Estimated by a model fitted to DFT

At the ML-predicted r2SCAN+rVV10 level, Fm-3m Pd(111) on Pm-3m BaNbO3(111) shows an ideal work of separation of 3.85 J m⁻².
At the ML-predicted r2SCAN+rVV10 level, Pnnm CrB4(101) on P-3m1 Rb2PtC2(10-10) (remark: this method failed a lab check: work of separation) shows an ideal work of separation of 0.72 J m⁻².
At the ML-predicted r2SCAN+rVV10 level, Nb(100) with a Na(110) overlayer shows an ideal work of separation of 1.14 J m⁻².
According to ML-predicted r2SCAN+rVV10, cubic CdS(100) with a SrMg(100) overlayer (remark: this method failed a lab check: work of separation) has an ideal work of separation of 2.5 J m⁻².
At the ML-predicted r2SCAN+rVV10 level, Pnma Nb2C(100) on P4/mmm K2PdCl4(111) (remark: this method failed a lab check: work of separation) shows an ideal work of separation of 2.52 J m⁻².
According to ML-predicted r2SCAN+rVV10, Ti$_2$InN(10$\bar{1}$0) with a TiSb$_2$(101) overlayer has an ideal work of separation of 1.39 J m⁻².
At the ML-predicted r2SCAN+rVV10 level, Rh(110) with a PrPt$_2$(100) overlayer shows an ideal work of separation of 4.34 J m⁻².
At the ML-predicted r2SCAN+rVV10 level, Pm-3m YPd3(100) on Pm-3m ScAl3(100) shows an ideal work of separation of 5.15 J m⁻².
At the ML-predicted r2SCAN+rVV10 level, Pm-3n V3Ge(100) on Fm-3m NaF(100) (remark: this method failed a lab check: work of separation) shows an ideal work of separation of 0.91 J m⁻².
According to ML-predicted r2SCAN+rVV10, P63/mmc Nb2GaC(0001) on F-43m InP(111)A (remark: this method failed a lab check: work of separation) has an ideal work of separation of 3.15 J m⁻².
According to ML-predicted r2SCAN+rVV10, Ta$_3$N$_5$(001) with a BaSb$_2$O$_6$(10$\bar{1}$1) overlayer has an ideal work of separation of 2.08 J m⁻².
According to ML-predicted r2SCAN+rVV10, Zn(0001) with an YCo$_5$(0001) overlayer has an ideal work of separation of 3.41 J m⁻².